C17H17N3O2S [P2_1]
functional: ML-r²SCAN+rVV10
average electron effective mass: 7.5 m_e

a-Sc0.8Ho0.2O1.09N0.27–monolayer MoS2 interface
functional: ML-r²SCAN with hybrid band edges
remark: a learned potential made the glass; this method failed a lab check; 4f levels left out
conduction-edge offset (Sc0.8Ho0.2O1.09N0.27 minus MoS2): 2.67 eV